Estimates, from a fitted model

ML-estimated volume per atom [Å³]
Mn₆LiGe₆ [P6/mmm, No. 191] is 14.29
Zn₃BaH₂P₂O₁₀ is 11.53
SnY2PtS5 is 21.6
Co2P3I [Pbcn] is 16.11
Sr4MgSi2N6 is 15.31
AgS₃I is 26.4
AuS₂ is 21.0
HgNdCsTe₃ is 37.8
Ca₁.₈Sr₁.₂Bi₂Te₆ is 33.9
Ta₃S₄ is 18.60
F₂NNbO₂Pt is 14.34
VMnH₄N₂F₅ is 10.39
La₆CdGe₂Se₁₄ is 26.5
MnSn3C6Se6N6Cl2 is 23.6
H₅C₆NO₄ is 9.63
PdPbDy is 22.2
ErCd2Au is 21.1
Cu₂Ba₃ is 39.1
Ce₂Cu₃Si₅O₁₅F₂ is 12.23
EuSi5 is 19.73
Sr₀.₉₅Ba₀.₀₅Y₂O₄ [Pnma, No. 62] is 14.66
Sr₃Ba₂TeO₈ is 16.23
Er7C2I11.97Cl0.03N is 32.8
Ho3SiO [Pnma] is 20.0